Estimated by a model fitted to DFT

At the ML-predicted HSE06 level, the Ga_Si-Li_i pair in 4H-SiC shows a binding energy evaluated at the valence band's top of 0.55 eV.
At the surrogate HSE06 level, Cr on the Ge sublattice immediately neighbouring Bi occupying one Ge site in SiGe, ordered as zinc blende (the real alloy is random) shows a binding energy evaluated at the valence band's top of -0.01 eV.
According to ML-HSE06, the 1NN complex of substitutional Ta on the Hf site with Ge on the Hf sublattice in HfZrO4 (Pc) (an ordered alloy) has a binding energy (positive if they attract) (Ge_Hf(-2) + Ta_Hf(-3) → Ge_Hf–Ta_Hf(-5)) of -0.51 eV.
According to ML-estimated HSE06, a N atom occupying an As site next to a Zn_In substitution in CuAu-type InGaAs2 (an ordered alloy) has an energy lowering upon pairing, N_As(0) + Zn_In(-1) → N_As–Zn_In(-1) of -0.07 eV.
According to ML-predicted HSE06, the Na_Si-F_i pair in α-quartz SiO2 has a defect-pair binding energy for Na_Si(-2) + F_i(-1) → Na_Si–F_i(-3) of -0.21 eV.
According to ML-predicted HSE06, a Li_In substitution next to Ti on the In site in bixbyite In2O3 has an association energy for Li_In(+1) + Ti_In(+1) → Li_In–Ti_In(+2) of 0.04 eV.
At the surrogate HSE06 level, Ga on Si's site next to Sn on Si's site in zircon-type HfSiO4 shows a complex binding energy for total charge -3 of -0.42 eV.
At the estimated HSE06 level, the B_Be-Re_Be complex in wurtzite BeO shows a binding energy (positive if they attract) (between neutral defects) of 2.44 eV.
According to surrogate HSE06, Zn substituting for Ga adjacent to an extra N atom between lattice sites in β-Ga2O3 has a E_B (neutral) of 2.15 eV.
According to ML-HSE06, the nearest-neighbour configuration of substitutional N on the As site and a vacant As site in zinc-blende AlAs has a binding energy (positive if they attract) (N_As(0) + v_As(+1) → N_As–v_As(+1)) of 0.23 eV.
According to surrogate HSE06, a Mn_Hf substitution beside an Al_Hf substitution in monoclinic HfO2 has a binding energy (positive if they attract) (Fermi level at the host's own trapped hole's level) of 0.22 eV.
At the ML-HSE06 level, a single Na atom replacing Ga and Zn occupying one Ga site side by side in zinc-blende GaAs (F-43m) shows a neutral binding energy of 0.3 eV.
According to ML-estimated HSE06, C on O's site next to interstitial F in α-Al2O3 has a neutral-state association energy of 3.21 eV.
According to surrogate HSE06, substitutional Nb on the Ti sublattice beside I substituting for O in tetragonal SrTiO3 has a binding energy at E_F = mid-gap of -0.19 eV.
According to estimated HSE06, a single Na atom replacing Sn next to the Si_O substitutional defect in alpha-SnO (P4/nmm) has a binding energy at E_F = the valence band's top of 2.73 eV.
At the ML-estimated HSE06 level, a complex of Cl in place of one N atom and F on the O site in orthorhombic Si2N2O shows a binding energy with the Fermi level at mid-gap of 1.08 eV.
At the surrogate DFT-HSE06 level, Al-site B neighboring vanadium at an interstitial site in AlN (aluminium nitride) shows a binding energy (positive if they attract) (B_Al(0) + vanadium_i(+3) → B_Al–vanadium_i(+3)) of 1.54 eV.
At the surrogate HSE06 level, a carbon interstitial beside a magnesium atom occupying a silicon site in silicon shows a binding energy (positive if they attract) (Fermi level at the valence band's top) of 1.93 eV.
According to ML-HSE06, Mg on Ga's site next to Sc on Ga's site in InGaZnO4 (P2/m) (an ordered alloy) has an energy released by the reaction Mg_Ga(-1) + Sc_Ga(0) → Mg_Ga–Sc_Ga(-1) of 0.04 eV.
At the surrogate HSE06 level, the C_N substitutional defect immediately neighbouring an interstitial Cr atom in c-BN shows a binding energy evaluated at the conduction band's bottom of 0.18 eV.
According to ML-predicted HSE06, the nearest-neighbour pair of C at an interstitial site and Sc on the Si sublattice in β-Si3N4 (P63/m) has a binding energy (positive if they attract) (Sc_Si(-1) + C_i(+2) → Sc_Si–C_i(+1)) of 1.84 eV.
According to surrogate HSE06, the V_Ge-Cu_i pair in diamond-cubic Ge has a complex binding energy, v_Ge(-3) + Cu_i(+1) → v_Ge–Cu_i(-2) of 1.54 eV.
At the ML-HSE06 level, a complex of an interstitial Li atom and Zn on the W sublattice at nearest-neighbour separation in 2H-WS2 (P63/mmc) shows a binding energy of the pair in charge state -1 of 1.21 eV.
According to ML-predicted HSE06, the nearest-neighbour pair of a vacancy on the O sublattice and a single C atom replacing Zr in baddeleyite (ZrO2) has a complex binding energy, C_Zr(-2) + v_O(-1) → C_Zr–v_O(-3) of 1.93 eV.